# Learned estimates of DFT results (not first-principles results)

Formula & Space group & Theory & Elastic constant C66 [GPa] \\
\hline
Ge3Hg3Sc2 & No. 47 & ML-r2SCAN meta-GGA & 27.1 \\